Estimates, from a fitted model

# ML-estimated fundamental band gap [electron-volts]; ML-estimated thermal conductivity k [W/(cm K)]; ML-estimated energy of formation [eV/atom]
cubic ZnTe0.1Se0.9 (F-43m) 2.5 0.065 -0.83
Al0.3Sb1.7Te0.3 0.56 0.0129 -0.16
Ta7Mg2HO14 1.1 0.0354 -2.69
sodium niobium sulfide Na3NbS4 3.0 0.0123 -1.27
orthorhombic KI3O8 (Pnc2) 3.8 0.0111 -0.63
Sb1.2As0.8S3 1.9 0.0098 -0.25
Mg3In2P4O16 5.4 0.0311 -2.66
CsPbI1.61Br1.39 2.1 0.00243 -1.23
AlP0.06N0.94 5.3 0.353 -1.57
KCuSn0.6Ge0.4Se3 1.3 0.0065 -0.68
orthorhombic europium scandium thallium sulfide EuScTlS3 (Cmcm) 1.5 0.0112 -1.86
tetragonal ErP2BiS8 (I41/amd) 1.9 0.0100 -0.71
Ba2TiS3F2 1.9 0.0150 -2.79
NaLiZnO2 3.9 0.0486 -1.84
Cd3ClS4Sb 2.4 0.0070 -0.69
K3Al3Ge7Se20 2.4 0.0072 -0.72
gallium aluminum sulfide Ga0.8Al0.2S 2.7 0.070 -1.14
cesium gallium zinc telluride CsGaZnTe3 1.8 0.0091 -0.77
manganese zinc gallium selenide Mn0.08Zn0.92Ga2Se4 2.4 0.0332 -0.79
calcium strontium selenide Ca0.8Sr0.2Se 3.8 0.054 -2.31
Sb0.5Ag3P0.5S3 2.1 0.00246 -0.22
hafnium iridium selenide Hf0.19Ir0.81Se2 0.79 0.0261 -0.60
TmAs0.03P0.97S 1.1 0.0263 -1.71
RbCrV0.1P1.9O7 2.6 0.0279 -2.53
barium aluminum sulfide BaAl2S4 5.0 0.0195 -1.81
orthorhombic SnCu2S2Te (Imm2) 0.9 0.0172 -0.34
orthorhombic strontium thulium telluride SrTm2Te4 (Pnma) 1.5 0.0116 -1.66
Au2AgSe3Br 1.3 0.00367 -0.12
cesium europium mercury telluride CsEuHgTe3 1.3 0.0056 -1.12
Ir4Fe2Mn4Sc2O19 0.9 0.0375 -1.87
Ca3.39Gd0.61Bi3 intermetallic 0.29 0.0125 -1.01
Ag0.9Na0.1AlS2 3.1 0.0074 -0.96